Predictions of a model fitted to DFT for materials that may not exist (not first-principles results):

C₈Sc₄BO₃ (space group P3̄m1, no. 164)
functional: ML-r²SCAN
imaginary part of the dielectric constant due to interband transitions at 5 eV: 4.80

BaCa₆Ti₂ (space group C2/c, no. 15)
functional: ML-r²SCAN
imaginary part of the dielectric constant due to interband transitions at 5 eV: 2.31

Ni₂Rh (space group P4/mmm, no. 123)
functional: ML-r²SCAN
imaginary part of the dielectric constant due to interband transitions at 5 eV: 4.62

Ti₂NiAu₃ (space group Fd3̄m, no. 227)
functional: ML-r²SCAN
imaginary part of the dielectric constant due to interband transitions at 5 eV: 8.32

Nb₂Zn₉Ga₃CO₁₃ (space group P2₁/m, no. 11)
functional: ML-r²SCAN
imaginary part of the dielectric constant due to interband transitions at 5 eV: 2.85

Sr₃La₇Te₈Ir₃Au₂ (space group R3̄m, no. 166)
functional: ML-r2SCAN+rVV10
imaginary part of the dielectric constant due to interband transitions at 5 eV: 9.1

ScMg₃ (space group Cmcm, no. 63)
functional: ML-r²SCAN
imaginary part of the dielectric constant due to interband transitions at 5 eV: 4.39

Sc₆Pt₅Ga (space group P2/m, no. 10)
functional: ML-r²SCAN
imaginary part of the dielectric constant due to interband transitions at 5 eV: 15.8

AcHf8AsRhSO2 (space group C2/c)
functional: ML-r²SCAN
imaginary part of the dielectric constant due to interband transitions at 5 eV: 7.93

WMoCr (space group P3m1, no. 156)
functional: ML-r²SCAN
imaginary part of the dielectric constant due to interband transitions at 5 eV: 20.8

LaPtZn₃ (space group I4̄m2, no. 119)
functional: ML-r²SCAN
imaginary part of the dielectric constant due to interband transitions at 5 eV: 6.89

Ba2ScAl3 (space group Fmmm)
functional: ML-r²SCAN
imaginary part of the dielectric constant due to interband transitions at 5 eV: 4.90